Estimated by a model fitted to DFT

formula & theory & remark & ideal work of separation [J m-2] \\
\hline
LiTl(110) [Pm$\bar{3}$m] deposited on ZnSe(110) [F$\bar{4}$3m] & surrogate r2SCAN+rVV10 & this method failed a lab check: work of separation & 0.73 \\
TaNi$_{3}$(100) [Pmmn] deposited on CuBSe$_{2}$(103) [I$\bar{4}$2d] & surrogate r2SCAN+rVV10 & this method failed a lab check: work of separation & 2.09 \\
Sr$_{3}$SnO(110) [Pm$\bar{3}$m] deposited on BaI$_{2}$(101) [Pnma] & surrogate r2SCAN+rVV10 & this method failed a lab check: work of separation & 0.71 \\
P4/mmm Ba2Nb5O9(001) on Pmmn RuB2(110) & surrogate r2SCAN+rVV10 & - & 1.64 \\
Ru$_{5}$Si$_{3}$(110) [Pbam] deposited on CoAl(110) [Pm$\bar{3}$m] & surrogate r2SCAN+rVV10 & - & 4.65 \\
Ni$_{2}$Ge(001) [Pnma] deposited on Ag(111) [Fm$\bar{3}$m] & surrogate r2SCAN+rVV10 & - & 2.61 \\
Pm-3m ThRh3(100) on Fm-3m Ac(111) & surrogate r2SCAN+rVV10 & - & 4.21 \\
Sm(0001) [P6$_{3}$/mmc] deposited on TmIn$_{3}$(100) [Pm$\bar{3}$m] & surrogate r2SCAN+rVV10 & - & 2.31 \\
CrSb(10$\bar{1}$0) [P6$_{3}$/mmc] deposited on Nb$_{4}$AlC$_{3}$(0001) [P6$_{3}$/mmc] & surrogate r2SCAN+rVV10 & - & 3 \\
Li(100) [Im$\bar{3}$m] deposited on Mo$_{3}$Te$_{4}$(10$\bar{1}$1) [R$\bar{3}$] & surrogate r2SCAN+rVV10 & - & 2.02 \\
R-3m RbPrSe2(10-14) on Pnma Ca2Si(100) & surrogate r2SCAN+rVV10 & - & 0.89 \\
PdSi(111) [Pnma] deposited on WC(10$\bar{1}$0) [P$\bar{6}$m2] & surrogate r2SCAN+rVV10 & - & 3.1 \\
BaAg$_{5}$(10$\bar{1}$0) [P6/mmm] deposited on La$_{2}$O$_{3}$(0001) [P$\bar{3}$m1] & surrogate r2SCAN+rVV10 & this method failed a lab check: work of separation & 0.75 \\
C2/c Al2Ge2O7(100) on P-3m1 CaCd2Sb2(0001) & surrogate r2SCAN+rVV10 & - & 0.58 \\
RuAl$_{2}$(001) [Fddd] deposited on TlBiTe$_{2}$(0001) [R$\bar{3}$m] & surrogate r2SCAN+rVV10 & - & 0.86 \\
Ir(001)–V-terminated V$_{3}$Si(111) interface & surrogate r2SCAN+rVV10 & this method has passed no lab check, and failed one on pairs that react & 6.09 \\
Cu(110) [Fm$\bar{3}$m] deposited on Bi$_{2}$Ir$_{2}$O$_{7}$(111) [Fd$\bar{3}$m] & surrogate r2SCAN+rVV10 & - & 1.98 \\
RbLuS$_{2}$(0001) [R$\bar{3}$m] deposited on Ca$_{4}$Bi$_{2}$O(001) [I4/mmm] & surrogate r2SCAN+rVV10 & - & 0.17 \\
HfMo$_{2}$(110) [Fd$\bar{3}$m] deposited on LaCuO$_{3}$(11$\bar{2}$0) [R$\bar{3}$c] & surrogate r2SCAN+rVV10 & - & 6.22 \\
Mo$_{2}$GaC(0001) [P6$_{3}$/mmc] deposited on Ir$_{2}$Si(001) [Pnma] & surrogate r2SCAN+rVV10 & - & 5.2 \\
Co$_{2}$B(110) [I4/mcm] deposited on AgScSe$_{2}$(10$\bar{1}$2) [P$\bar{3}$m1] & surrogate r2SCAN+rVV10 & this method failed a lab check: work of separation & 2.22 \\
TiSi$_{2}$(111) [Fddd] deposited on TmOI(001) [P4/nmm] & surrogate r2SCAN+rVV10 & this method failed a lab check: work of separation & 0.27 \\
Sr$_{3}$SnO(100) [Pm$\bar{3}$m] deposited on La$_{2}$O$_{2}$S(0001) [P$\bar{3}$m1] & surrogate r2SCAN+rVV10 & this method failed a lab check: work of separation & 0.84 \\
PrB$_{6}$(111) [Pm$\bar{3}$m] deposited on PdHg(101) [P4/mmm] & surrogate r2SCAN+rVV10 & - & 1.82 \\